Surrogate-model predictions.

Task: estimate the ML-r2SCAN result for orthorhombic Mg6RhIn5 in Cmmm.
Answer: L* value 88

Q: What does ML-r2SCAN give for hexagonal CaNi3ScB in P6/mmm?
A: The L* value is 78.

Task: estimate the ML-r2SCAN result for YHfPa3Al2 in Cmmm.
Answer: L* value 83

Task: estimate the ML-r2SCAN result for trigonal Ca2Y3S6 in P-3m1.
Answer: L* value 38